ML-HSE06 predicts that Mg on Ca's site in Ca2MgAsP (space group Cmc21) (remark: further charges may be stable) has a transition level above valence band (0/-1) of 2.11 eV.

ML-r2SCAN gives Rh2Ca2Ge (space group C2/c, monoclinic) a resistivity at 300 K of 43.9 μΩ cm.

ML-r²SCAN+rVV10 predicts that Rh (100)/monolayer WS2 has a unrelaxed work of separation of 1.66 J/m².

ML-r²SCAN+rVV10 with HSE06 band edges predicts that a monoclinic AlNbO4 (110)/half-Heusler NbFeSb (100) junction, lattice match 2 has a valence offset (film less substrate) of -3.52 eV.

ML-r2SCAN gives Zn4Zr3 (space group I4/mmm, tetragonal) a plasma frequency of 4.16 eV.

ML-r²SCAN+U predicts that Ti2Re2LaCa3O12 (space group P1, triclinic) has a hole mass of 3.6 m_e.

ML-r2SCAN gives ordered CuGaTe0.5Se1.5 (space group P3m1, trigonal) (T/K = 300) an isotopically pure lattice thermal conductivity of 7.3 W/(m K).

ML-r2SCAN predicts that PtIrNiZn (space group Pmmm) has a shear modulus of 96 GPa.

ML-r2SCAN predicts that Sc2FeTi4Ge2 (space group I4/mmm) has an estimated band gap of 0.00 eV.

ML-r²SCAN+rVV10 predicts that the Ga (010)/MoSi-ended Mo5Si3 (110) interface (remark: this method failed a lab check) has a work of separation of 3.01 J/m².

ML-r2SCAN gives EuRbO2 (space group P6_3/mmc, hexagonal) a hole mass of 3.18 m_e.

ML-r²SCAN+rVV10 with HSE06 band edges gives Hg on the Cd site (Hg_Cd) in SnCdCoHgSe4 (space group I-4, tetragonal) (remark: further charges may be stable) a transition level above valence band (0/-1) of 0.97 eV.